Predictions of a model fitted to DFT for possibly hypothetical materials (not simulated directly)

amorphous Ti45Mg29Si26 oxide by ML-r2SCAN meta-GGA (remark: a learned potential made the glass) → energy of formation -2.98 eV atom⁻¹
a-Si0.73Sc0.27OxNy (N/(N+O) = 0.22) by ML-r2SCAN meta-GGA (remark: a learned potential made the glass) → energy of formation -2.64 eV atom⁻¹
amorphous Sb45La43Ta12 oxide by ML-r2SCAN meta-GGA (remark: a learned potential made the glass) → energy of formation -2.71 eV atom⁻¹
amorphous Ta85Mg8Sc7 oxide by ML-r2SCAN meta-GGA (remark: a learned potential made the glass) → energy of formation -2.88 eV atom⁻¹
a-Te0.53Ti0.47O2 by ML-r2SCAN meta-GGA (remark: a learned potential made the glass) → energy of formation -2.03 eV atom⁻¹
amorphous Si54Al46 oxynitride with 33% N by ML-r2SCAN meta-GGA (remark: a learned potential made the glass) → energy of formation -2.31 eV atom⁻¹
a-Sb9Se91 by ML-r2SCAN+D3 (remark: a learned potential made the glass) → energy of formation 0.06 eV atom⁻¹
a-Ga6Ge12Sb13Se69 by ML-r2SCAN+D3 (remark: a learned potential made the glass) → energy of formation -0.19 eV atom⁻¹
a-Ge12S69Sb19 by ML-r2SCAN+D3 (remark: a learned potential made the glass) → energy of formation -0.18 eV atom⁻¹
a-Si0.36Al0.34Ta0.3OxNy (N/(N+O) = 0.4) by ML-r2SCAN meta-GGA (remark: a learned potential made the glass) → energy of formation -2.16 eV atom⁻¹
a-As16Ge24Te60 by ML-r2SCAN+D3 (remark: a learned potential made the glass) → energy of formation 0.08 eV atom⁻¹
a-Sb11Se84Ta5 by ML-r2SCAN+D3 (remark: a learned potential made the glass) → energy of formation -0.06 eV atom⁻¹
a-Se31Si22Te47 by ML-r2SCAN+D3 (remark: a learned potential made the glass) → energy of formation -0.09 eV atom⁻¹
a-S92Si8 by ML-r2SCAN+D3 (remark: a learned potential made the glass) → energy of formation -0.13 eV atom⁻¹
a-Si0.48Sr0.34Sc0.12Al0.06O1.57 by ML-r2SCAN meta-GGA (remark: a learned potential made the glass) → energy of formation -3.20 eV atom⁻¹
a-Al0.55Ti0.34Si0.11O1.725 by ML-r2SCAN meta-GGA (remark: a learned potential made the glass) → energy of formation -3.06 eV atom⁻¹
amorphous Ge23Te44Se33 by ML-r2SCAN+D3 (remark: a learned potential made the glass) → energy of formation -0.03 eV atom⁻¹
a-Ta0.64Ga0.36OxNy (N/(N+O) = 0.13) by ML-r2SCAN meta-GGA (remark: a learned potential made the glass) → energy of formation -2.47 eV atom⁻¹
a-Ge33S21Se46 by ML-r2SCAN+D3 (remark: a learned potential made the glass) → energy of formation -0.20 eV atom⁻¹
a-Al12As49Se23Te16 by ML-r2SCAN+D3 (remark: a learned potential made the glass) → energy of formation -0.13 eV atom⁻¹
a-Si0.66La0.22Ta0.12O1.95 by ML-r2SCAN meta-GGA (remark: a learned potential made the glass) → energy of formation -3.10 eV atom⁻¹
a-Si0.83Ta0.14Sr0.03OxNy (N/(N+O) = 0.25) by ML-r2SCAN meta-GGA (remark: a learned potential made the glass) → energy of formation -2.37 eV atom⁻¹
a-Al0.55La0.45O1.5 by ML-r2SCAN meta-GGA (remark: a learned potential made the glass) → energy of formation -3.38 eV atom⁻¹
a-Si0.38Y0.36Sr0.26O1.56 by ML-r2SCAN meta-GGA (remark: a learned potential made the glass) → energy of formation -3.38 eV atom⁻¹
a-Si0.8Al0.2OxNy (N/(N+O) = 0.18) by ML-r2SCAN meta-GGA (remark: a learned potential made the glass) → energy of formation -2.54 eV atom⁻¹
a-Si0.78Al0.22OxNy (N/(N+O) = 0.17) by ML-r2SCAN meta-GGA (remark: a learned potential made the glass) → energy of formation -2.56 eV atom⁻¹
a-As6Ge7S87 by ML-r2SCAN+D3 (remark: a learned potential made the glass) → energy of formation -0.03 eV atom⁻¹
a-Al0.73Si0.16Ti0.11O1.635 by ML-r2SCAN meta-GGA (remark: a learned potential made the glass) → energy of formation -3.09 eV atom⁻¹
a-Ge11S20Se36Si33 by ML-r2SCAN+D3 (remark: a learned potential made the glass) → energy of formation -0.32 eV atom⁻¹
amorphous Ge14Te86 by ML-r2SCAN+D3 (remark: a learned potential made the glass) → energy of formation 0.09 eV atom⁻¹
amorphous Si68Sc24Ti8 oxynitride with 14% N by ML-r2SCAN meta-GGA (remark: a learned potential made the glass) → energy of formation -2.80 eV atom⁻¹
amorphous Ti51Si41La8 oxide by ML-r2SCAN meta-GGA (remark: a learned potential made the glass) → energy of formation -3.02 eV atom⁻¹